Q: What does ML-HSE06 with spin–orbit coupling give for the junction between ZnxHg1−xS (x = 0.125) and ZnTe grown on Cd0.875Mg0.125S(001) (remark: this method failed a lab check)?
A: The barrier height for holes going from Zn0.125Hg0.875S to ZnTe is -0.82 eV.

Task: estimate the ML-HSE06 with spin–orbit coupling result for the junction between Hg0.375Zn0.625S0.125Te0.875 and In0.8125Al0.1875As0.875Sb0.125 grown on GaSb(110) (remark: this method failed a lab check).
Answer: barrier height for holes going from Hg0.375Zn0.625S0.125Te0.875 to In0.8125Al0.1875As0.875Sb0.125 0.02 eV

Q: What does ML-HSE06 with spin–orbit coupling give for InAs0.625P0.375/In0.875Al0.125As on In0.375Al0.4375Ga0.1875Sb(001) (remark: this method failed a lab check)?
A: The barrier height for holes going from InAs0.625P0.375 to In0.875Al0.125As is -0.04 eV.

Q: What does ML-HSE06 with spin–orbit coupling give for the junction between In0.125Ga0.875As0.8125P0.1875 and AlxGa1−xAs (x = 0.6875) grown on In0.49Ga0.51As(001) (remark: this method failed a lab check)?
A: The barrier height for holes going from In0.125Ga0.875As0.8125P0.1875 to Al0.6875Ga0.3125As is 0.32 eV.

Task: estimate the ML-HSE06 with spin–orbit coupling result for the junction between GaAs and Al0.4375Ga0.5625As0.6875P0.3125 grown on GaP0.875Sb0.125(001) (remark: this method failed a lab check).
Answer: barrier height for holes going from GaAs to Al0.4375Ga0.5625As0.6875P0.3125 0.45 eV

Q: What does ML-HSE06 with spin–orbit coupling give for the junction between Al0.8125Ga0.1875As0.25Sb0.75 and InAs grown on In0.125Al0.875Sb(001) (remark: this method failed a lab check)?
A: The barrier height for holes going from Al0.8125Ga0.1875As0.25Sb0.75 to InAs is 0.15 eV.

Q: What does ML-HSE06 with spin–orbit coupling give for the junction between InxGa1−xAs (x = 0.6875) and GaAs1−xSbx (x = 0.1875) grown on Si0.90625Ge0.09375(001) (remark: this method failed a lab check)?
A: The barrier height for holes going from In0.6875Ga0.3125As to GaAs0.8125Sb0.1875 is -0.06 eV.

Q: What does ML-HSE06 with spin–orbit coupling give for the junction between Zn0.5Cd0.5S0.8125Te0.1875 and Al0.3125Ga0.6875As0.625Sb0.375 grown on Ge(110) (remark: this method failed a lab check)?
A: The barrier height for holes going from Zn0.5Cd0.5S0.8125Te0.1875 to Al0.3125Ga0.6875As0.625Sb0.375 is -1.27 eV.